# Surrogate-model predictions for known or invented materials (not first-principles results)

With ML-DFT (r2SCAN), we obtain for BeCN2 (Fddd, no. 70) (at 300 K) a lattice thermal conductivity along the c axis of 35.0 W/m·K.

Calculations on SrNi9As8Rh4 (I4mm, no. 107) with ML-DFT (r2SCAN) yield a degree of spin polarisation at the Fermi energy of 2 %.

With ML-DFT (r2SCAN), we obtain for Mg3Au4In7 (C2/m) a bulk-to-shear modulus ratio of 4.62.

Calculations on a vacancy on the nitrogen sublattice in ScMgYGeN4 (C2, no. 5) with ML-hybrid DFT (HSE06) (remark: further charges may be stable) yield a (0/-) charge transition level below the CBM of 0.42 eV.

Calculations on GaIn4Al5Mn4Th3 (R3, no. 146) with ML-DFT (r2SCAN) yield a maximum local moment m_max of 3.74 μ_B.

Calculations on Y4ScAl8SiB2Ir (Amm2) with ML-DFT (r2SCAN) yield a reflectivity at 633 nm of 54.7 %.

Calculations on Ge2Mn3Bi (R-3m, no. 166) with ML-DFT (r2SCAN) yield a N(EF) including spin-orbit coupling of 0.488 per eV per atom.

Calculations on BaMgGeO4 (P63) with ML-DFT (r2SCAN) yield a vibrational Helmholtz energy A_vib at 50 K of 65.2 meV atom⁻¹.